Properties predicted by machine learning (not calculations):

When the InAs/Mg0.125Cd0.125Zn0.75O interface on a (10−10) Cd0.1875Zn0.8125O substrate is calculated with ML-HSE06 with spin–orbit coupling (remark: this method failed a lab check), the electron barrier from the first layer into the second is 0.42 eV.
We ran ML-HSE06 with spin–orbit coupling on the GaAs/In0.0625Al0.9375As0.0625P0.9375 interface on a (001) GaAs substrate (remark: this method failed a lab check) and found that its electron barrier from the first layer into the second is -0.24 eV.
We ran ML-HSE06 with spin–orbit coupling on the Mg0.375Cd0.625Se/In0.5Al0.5As0.3125P0.6875 interface on a (001) InAs0.125P0.875 substrate (remark: this method failed a lab check) and found that its electron barrier from the first layer into the second is 0.46 eV.
When the Ga0.4375In0.5625As/GaSb interface on a (001) In0.375Al0.625As substrate is calculated with ML-HSE06 with spin–orbit coupling (remark: this method failed a lab check), the electron barrier from the first layer into the second is 0.84 eV.
When the Ge0.1875Si0.8125/Ge0.59375Si0.40625 interface on a (001) Si0.75Ge0.25 substrate is calculated with ML-HSE06 with spin–orbit coupling (remark: this method failed a lab check), the electron barrier from the first layer into the second is 0.22 eV.
When In0.625Ga0.375As/Al0.1875Ga0.8125Sb on GaAs(001) is calculated with ML-HSE06 with spin–orbit coupling (remark: this method failed a lab check), the electron barrier from the first layer into the second is 0.60 eV.
We ran ML-HSE06 with spin–orbit coupling on In0.25Ga0.75As/In0.0625Ga0.9375As0.6875P0.3125 on Al0.9375Ga0.0625As(001) (remark: this method failed a lab check) and found that its electron barrier from the first layer into the second is 0.33 eV.
When the Ga0.5In0.5As/AlAs interface on a (001) GaAs substrate is calculated with ML-HSE06 with spin–orbit coupling (remark: this method failed a lab check), the electron barrier from the first layer into the second is 0.47 eV.
We ran ML-HSE06 with spin–orbit coupling on Zn0.875Cd0.125Se/In0.1875Al0.5625Ga0.25As on In0.25Al0.75P(001) (remark: this method failed a lab check) and found that its electron barrier from the first layer into the second is 0.28 eV.
We ran ML-HSE06 with spin–orbit coupling on the AlAs/In0.25Al0.625Ga0.125As interface on a (001) In0.1875Ga0.8125P substrate (remark: this method failed a lab check) and found that its electron barrier from the first layer into the second is 0.11 eV.
When the GaP0.5As0.5/In0.4375Al0.5625As0.875Sb0.125 interface on a (001) AlAs0.25Sb0.75 substrate is calculated with ML-HSE06 with spin–orbit coupling (remark: this method failed a lab check), the electron barrier from the first layer into the second is 0.28 eV.
We ran ML-HSE06 with spin–orbit coupling on In0.75Al0.25As/InAs0.3125P0.6875 on InAs(110) (remark: this method failed a lab check) and found that its electron barrier from the first layer into the second is -0.04 eV.
We ran ML-HSE06 with spin–orbit coupling on the Ga0.9375In0.0625As/In0.3125Al0.5Ga0.1875P interface on a (001) GaAs substrate (remark: this method failed a lab check) and found that its electron barrier from the first layer into the second is 0.15 eV.
We ran ML-HSE06 with spin–orbit coupling on the Cd0.9375Zn0.0625Se/Mg0.8125Hg0.1875Se interface on a (110) GaSb substrate (remark: this method failed a lab check) and found that its electron barrier from the first layer into the second is 0.47 eV.
When the MgSe0.625S0.375/In0.875Al0.125As0.0625P0.9375 interface on a (001) InP substrate is calculated with ML-HSE06 with spin–orbit coupling (remark: this method failed a lab check), the electron barrier from the first layer into the second is -0.67 eV.
When the CdTe0.8125Se0.1875/Hg0.3125Cd0.4375Mg0.25Te interface on a (001) Zn0.125Cd0.875Te substrate is calculated with ML-HSE06 with spin–orbit coupling (remark: this method failed a lab check), the electron barrier from the first layer into the second is 0.00 eV.
When AlSb/In0.0625Al0.9375As on GaSb(001) is calculated with ML-HSE06 with spin–orbit coupling (remark: this method failed a lab check), the electron barrier from the first layer into the second is -0.60 eV.
When In0.875Ga0.125As/GaAs0.6875Sb0.3125 on InAs(001) is calculated with ML-HSE06 with spin–orbit coupling (remark: this method failed a lab check), the electron barrier from the first layer into the second is 0.31 eV.
We ran ML-HSE06 with spin–orbit coupling on the InSb0.375P0.625/Ge0.34375Si0.65625 interface on a (110) InSb substrate (remark: this method failed a lab check) and found that its electron barrier from the first layer into the second is -0.49 eV.
When the Zn0.875Mg0.125S0.0625Se0.9375/AlP interface on a (001) GaP substrate is calculated with ML-HSE06 with spin–orbit coupling (remark: this method failed a lab check), the electron barrier from the first layer into the second is -0.36 eV.
We ran ML-HSE06 with spin–orbit coupling on the Ga0.4375Al0.5625P/Sn0.0625Ge0.9375 interface on a (110) GaAs substrate (remark: this method failed a lab check) and found that its electron barrier from the first layer into the second is -0.05 eV.
We ran ML-HSE06 with spin–orbit coupling on the Cd0.3125Zn0.6875Se/Hg0.5Zn0.1875Mg0.3125S0.1875Se0.8125 interface on a (001) Zn0.5625Cd0.4375Se0.75Te0.25 substrate (remark: this method failed a lab check) and found that its electron barrier from the first layer into the second is -0.60 eV.
When AlAs0.0625Sb0.9375/AlAs0.375Sb0.625 on GaSb(110) is calculated with ML-HSE06 with spin–orbit coupling (remark: this method failed a lab check), the electron barrier from the first layer into the second is -0.15 eV.
We ran ML-HSE06 with spin–orbit coupling on Zn0.5Cd0.5Se/AlAs0.75Sb0.25 on InP(001) (remark: this method failed a lab check) and found that its electron barrier from the first layer into the second is 0.62 eV.